# A fitted model's guesses for possibly hypothetical materials (not first-principles results)

Ba₂CaAl₂Sb₄ (C2/m, monoclinic), Se substitutional on Sb, at the chemical potential limit most favorable to the defect | ML-r2SCAN+rVV10 with HSE06 band edges (remark: further charges may be stable) | formation energy (charge 0, Fermi level at VBM): 0.82 eV
MgCdGe₂As₄ (I-4, tetragonal), Sb substitutional on Ge, at the chemical potential limit most favorable to the defect | ML-r2SCAN+rVV10 with HSE06 band edges (remark: further charges may be stable) | formation energy (charge 0, Fermi level at VBM): 1.19 eV
α-BaCu₂Se₂, La substitutional on Ba, at the chemical potential limit most favorable to the defect | ML-r2SCAN with HSE06 band edges (remark: further charges may be stable) | formation energy (charge 0, Fermi level at VBM): 1.82 eV
GaSe (P-6m2), Br on Se's site, in the growth that favours it most | ML-r2SCAN+rVV10 with HSE06 band edges (remark: further charges may be stable) | formation energy (charge 0, Fermi level at VBM): 1.47 eV